Within ML-r²SCAN+U, triclinic MnCr(SeO₄)₂ (P1) is found to have an electron effective mass of 3.7 m_e.
trigonal BaRhTeO₆ (P312) was studied in ML-HSE06, where its estimated band gap equals 1.92 eV.
Within ML-HSE06 + spin-orbit coupling, In0.375Ga0.625As0.8125Sb0.1875/In0.25Ga0.75As0.375P0.625 on InAs(001) (remark: this method failed a lab check) is found to have an electron barrier from the first layer into the second of 0.27 eV.
Within ML-r2SCAN, Zr5TiN2 (Pmma) is found to have a shear modulus of 78 GPa.
The (100) surface of VFe6Si (P4/mmm) was studied in ML-r2SCAN, where its work function equals 4.74 eV.
two-layer NbSnTe₅ was studied in ML-r²SCAN+rVV10 (remark: this method failed a lab check), where its work of separation equals 0.344 J/m².
cubic SrF₂ (111) grown on hexagonal GaN (101̄0) was studied in ML-r²SCAN+rVV10 with HSE06 band edges, where its valence offset (film less substrate) equals -4.14 eV.
Within ML-r2SCAN, orthorhombic ScCo₅Zn₇ (Imm2) is found to have a bulk modulus of 128 GPa.
Within ML-r²SCAN+rVV10 with HSE06 band edges, the orthorhombic Ni₂Ge (101)/HfO₂ (100) [Pca2₁] interface (remark: this method failed a lab check) is found to have an electron barrier of 1.84 eV.
Within an ML model of a learned potential, amorphous As–Sb–Se–S (26 at.% As, 13 at.% Sb, 20 at.% Se and 41 at.% S) is found to have a density of 3.75 g/cm³.
hexagonal Gd₃AgPbS₇ (P6₃) was studied in ML-r²SCAN and HSE06, where its static dielectric constant equals 19.0.
Within ML-r²SCAN with HSE06 band edges, Lu replacing As in rhombohedral KAsF₆ (R3̄m) (in the growth that favours it most) (remark: further charges may be stable) is found to have a formation energy with Fermi level in mid gap of 2.02 eV.
Na (110)/Ni₂Si (100) was studied in ML-r²SCAN+rVV10 (remark: this method failed a lab check), where its work of separation equals 1.50 J/m².
monoclinic Rh₂SeSBr₂ (Cm) was studied in ML-r²SCAN+rVV10, where its formation energy equals -0.56 eV/atom.
Within ML-r2SCAN, monoclinic Y₂Mg₃Bi₂(311̄) surface (C2/m) is found to have a work function of 3.58 eV.
the Ge₀.₈₁₂₅Si₀.₁₈₇₅/GaP₀.₄₃₇₅As₀.₅₆₂₅ interface on a (110) Ge substrate was studied in ML-HSE06 + spin-orbit coupling (remark: this method failed a lab check), where its electron barrier from the first layer into the second equals 0.18 eV.
Within ML-r2SCAN, the Ta₃Sr/HfSiO₄ interface, with 7 O/nm² at the interface (remark: a learned potential made the glass; this method failed a lab check) is found to have an effective work function of 3.62 eV.
orthorhombic Ba₃YCu₃O₁₈ (Cmc2₁) was studied in ML-r2SCAN (remark: without LO-TO splitting), where its highest zone-center phonon equals 1118 cm-1.
orthorhombic Sr₅Cd₃Ga₄C₄O₂₂ (Pnnm) (at 300 K) was studied in ML-r2SCAN, where its isotopically pure lattice thermal conductivity equals 1.48 W/(m K).
monoclinic LiRhGe₂O₆(110) surface (C2/c) was studied in ML-r2SCAN, where its ionization potential equals 6.29 eV.
Within ML-r²SCAN+rVV10 with HSE06 band edges, the orthorhombic Y₃Ge₅ (010)/orthorhombic Ag₃AsS₄ (010) interface (remark: this method failed a lab check) is found to have an electron barrier of 0.50 eV.
Within ML-r²SCAN+rVV10 with HSE06 band edges, cubic Cu₃TaTe₄ (110) grown on orthorhombic Sc₂Se₃ (001) is found to have a valence offset (film less substrate) of 0.43 eV.
Within ML-r²SCAN with hybrid band edges, a Zr₀.₈Be₀.₂O₁.₈/Si gate stack (remark: a learned potential made the glass; this method failed a lab check) is found to have an electron barrier of 1.24 eV.
orthorhombic Cr₃GeN₄F₄ (Pmm2) was studied in ML-r2SCAN, where its bulk modulus equals 104 GPa.